Estimated by a model fitted to DFT

HfIr3(100) on an YOF(0001) substrate by surrogate r2SCAN+rVV10 (remark: this method failed a lab check: work of separation) → ideal work of separation 0.81 J/m2
Ca(110) on a Cu(100) substrate by surrogate r2SCAN+rVV10 → ideal work of separation 1.92 J/m2
hexagonal C(0001) on a K2MgH4(001) substrate by surrogate r2SCAN+rVV10 (remark: this method failed a lab check: work of separation) → ideal work of separation 0.36 J/m2
I4/mmm NbPd3(001) on P21/c TaON(111) by surrogate r2SCAN+rVV10 (remark: this method failed a lab check: work of separation) → ideal work of separation 2.82 J/m2
P63/mcm Hf5Si3(10-10) on P6/mmm ZrB2(0001) by surrogate r2SCAN+rVV10 → ideal work of separation 5.36 J/m2
R-3c Al2O3(0001) on R-3m Ba2PCl(0001) by surrogate r2SCAN+rVV10 → ideal work of separation 0.73 J/m2
NbIr3(100) on a TiB(210) substrate by surrogate r2SCAN+rVV10 → ideal work of separation 5.2 J/m2
CaPtO3(010) on a GdVO4(100) substrate by surrogate r2SCAN+rVV10 → ideal work of separation 1.21 J/m2
Im-3m Na(111) on Pm-3m CoGa(111) by surrogate r2SCAN+rVV10 → ideal work of separation 1.5 J/m2
ZrTe(10-10) on a LaTaO4(100) substrate by surrogate r2SCAN+rVV10 (remark: this method failed a lab check: work of separation) → ideal work of separation 0.48 J/m2
Im-3m Li(110) on P213 RuGe(100) by surrogate r2SCAN+rVV10 (remark: this method failed a lab check: work of separation) → ideal work of separation 2.14 J/m2
Pm-3m Sc3InN(100) on Fd-3m Gd2Ti2O7(100) by surrogate r2SCAN+rVV10 (remark: this method failed a lab check: work of separation) → ideal work of separation 2.21 J/m2
LaCu2(10-10) on a Ge(111) substrate by surrogate r2SCAN+rVV10 (remark: this method failed a lab check: work of separation) → ideal work of separation 2.34 J/m2
HfSi2(111)–Cu(001) interface by surrogate r2SCAN+rVV10 (remark: this method has passed no lab check, and failed one on pairs that react) → ideal work of separation 3.12 J/m2
Pm-3m NbO(110) on Ia-3 Mg3P2(110) by surrogate r2SCAN+rVV10 (remark: this method failed a lab check: work of separation) → ideal work of separation 1.87 J/m2
PdTe(10-10) on a Nb3Se4(10-10) substrate by surrogate r2SCAN+rVV10 → ideal work of separation 1 J/m2
Fm-3m Pd(100) on Pbcn W2C(101) by surrogate r2SCAN+rVV10 → ideal work of separation 4.57 J/m2
Ta5Si3(101) on a fcc Co(111) substrate by surrogate r2SCAN+rVV10 → ideal work of separation 4.08 J/m2
Ba2ZnO3(001) on a Ca3WO6(001) substrate by surrogate r2SCAN+rVV10 → ideal work of separation 1.24 J/m2
Mo3B2(100) on a ScRh3(100) substrate by surrogate r2SCAN+rVV10 → ideal work of separation 5.28 J/m2
FeRh(110) on a Tl(10-10) substrate by surrogate r2SCAN+rVV10 → ideal work of separation 1.78 J/m2
LaCu2(10-11) on a BaAg5(11-21) substrate by surrogate r2SCAN+rVV10 → ideal work of separation 1.76 J/m2
Pm-3m YPt3(100) on I4/mmm K2HgO2(001) by surrogate r2SCAN+rVV10 (remark: this method failed a lab check: work of separation) → ideal work of separation 0.61 J/m2
Rh(111) on SnO2(101) (rutile structure) by surrogate r2SCAN+rVV10 (remark: this method failed a lab check: a work of adhesion's change between two substrates) → ideal work of separation 2.02 J/m2
CaCN2(01-12) on a tetragonal ZrO2(100) substrate by surrogate r2SCAN+rVV10 → ideal work of separation 1.88 J/m2
Pm-3m Ni3Ge(110) on Pm-3m ScAl3(110) by surrogate r2SCAN+rVV10 → ideal work of separation 4.33 J/m2
Zr(0001) on a NiSi2(111) substrate by surrogate r2SCAN+rVV10 → ideal work of separation 3.66 J/m2
ZrW2(110) on a Cu3NbSe4(110) substrate by surrogate r2SCAN+rVV10 (remark: this method failed a lab check: work of separation) → ideal work of separation 2.97 J/m2
Rh2P(110) on a MnF2(100) substrate by surrogate r2SCAN+rVV10 (remark: this method failed a lab check: work of separation) → ideal work of separation 0.55 J/m2
Ni(100) on a ZrSiS(001) substrate by surrogate r2SCAN+rVV10 → ideal work of separation 2.66 J/m2
FeNi3(100) on a SnF4(001) substrate by surrogate r2SCAN+rVV10 (remark: this method failed a lab check: work of separation) → ideal work of separation 0.86 J/m2
Sr2In2O5(100) on a CuAlSe2(101) substrate by surrogate r2SCAN+rVV10 → ideal work of separation 2.46 J/m2